ML-r²SCAN, quasi-harmonic to first order predicts that carbon nitride (C₃N₄) (space group I4̄3d) has an average linear CTE at 300 K (r2SCAN) of 16.1 ppm/°C.
ML-r²SCAN+rVV10 predicts that the Ni(001)–Mo-ended Mo₃Si(110) interface (remark: this method failed a lab check) has an ideal work of separation (W_sep) of 4.82 J/m^2.
ML-r2SCAN predicts that Ga/Al site exchange in Sr₃Ga₃Al₂ (space group Pmmm) (charge: 0) has a swap energy ΔE_swap for two nearby atoms of -0.02 eV.
an ML model of a dielectric-dependent hybrid+SOC predicts that KTaO₃/NaSbO₃ on K₀.₅Ag₀.₅Ta₀.₂₅Sb₀.₇₅O₃(001) (remark: this method failed a lab check) has a barrier height for electrons going from KTaO₃ to NaSbO₃ of -1.18 eV.
ML-r2SCAN predicts that a W₃Ni electrode on SiO₂ (remark: a learned potential made the glass; this method failed a lab check) has an eWF of 4.24 eV.
ML-r²SCAN+U and HSE06 gives Ni₂HfO₄ (space group Cmmm) an electronic part of the relative permittivity (ε_el) of 4.20.
ML-r²SCAN+rVV10 with HSE06 band edges gives a F substitutional on S in lithium aluminum disulfide (LiAlS₂) (space group I4̄2d) (optimal growth conditions for forming the defect) (remark: further charges may be stable) a formation energy (E_F = E_g/2) of 1.19 eV.
ML-RPBE gives the Y₂CoTi₂N₅(0 0 1) surface (space group Cm) a RPBE adsorption energy of O of -0.29 eV.
ML-r²SCAN+rVV10 with HSE06 band edges predicts that Pnma Cs2S(101) on F-43m ZnS(110) has a barrier height for holes going from Cs₂S to ZnS of 1.64 eV.
ML-r2SCAN predicts that BaSr₂Co₉Sn₆ (space group R3̄m) has a bulk modulus B of 63 GPa.
ML-HSE06+SOC gives Si₁₋ₓGeₓ (x = 0.21875)/Si₁₋ₓGeₓ (x = 0.5) on Si(001) (remark: this method failed a lab check) a barrier height for electrons going from Si₀.₇₈₁₂₅Ge₀.₂₁₈₇₅ to Si₀.₅Ge₀.₅ of 0.11 eV.
ML-HSE06 gives Cs₄Li₄Ru₄Cl₃F₂₁ (space group P2₁/m) an estimated band gap of 2.10 eV.
ML-HSE06+SOC gives InSb/AlAs₁₋ₓSbₓ (x = 0.5625) on AlSb(001) (remark: this method failed a lab check) a barrier height for electrons going from InSb to AlAs₀.₄₃₇₅Sb₀.₅₆₂₅ of 0.32 eV.
ML-HSE06 predicts that SrCuCoF6 (space group C2) has an electronic part of the relative permittivity (ε_el) of 2.18.
ML-HSE06 gives Fr₃RbNb₂Br₈Cl₄ (space group P3̄m1) an estimated band gap of 1.50 eV.
ML-HSE06 predicts that Cs₂₇Na₅Si₃₂ (space group P1) has an enthalpy of formation of -0.09 eV atom⁻¹.
ML-r2SCAN gives Sc₂CuCoP₂O₂ (space group P4̄m2) an enthalpy of formation of -1.95 eV atom⁻¹.
ML-r2SCAN predicts that a (1 2 1) slab of iron germanide (FeGe) (space group Pnma) has a DFT-r2SCAN adsorption energy of atomic hydrogen of -0.39 eV.
ML-r2SCAN gives SrFeP₂Pd₁₄RuPt₆ (space group P3) a modulus of rigidity (G) of 46.8 GPa.
ML-HSE06 gives MgMnN₂ (space group Pnma) an electronic part of the relative permittivity (ε_el) of 10.8.
ML-r2SCAN predicts that a-SiO₂/(Dy,Gd)O_x/a-HfO₂ (Dy:Gd = 50:50 in the interlayer) (remark: a learned potential made the glass; this method failed a lab check; the HfO2 is largely crystalline) has a V_t shift of -0.416 V.
ML-r2SCAN predicts that amorphous hafnium titanium lanthanum aluminum oxide (Ti/(Hf+Ti+La+Al) = 0.26, La/(Hf+Ti+La+Al) = 0.22, Al/(Hf+Ti+La+Al) = 0.08) (remark: a learned potential made the glass) has a static relative permittivity of 21.3.
ML-r²SCAN+rVV10 with HSE06 band edges gives the MoSi₂(001)/In₄Sn₃O₁₂(001) interface (remark: this method failed a lab check) an electron barrier height of -0.52 eV.
ML-r2SCAN gives Mn2PtS4 (space group C2/m) an estimated band gap of 0.00 eV.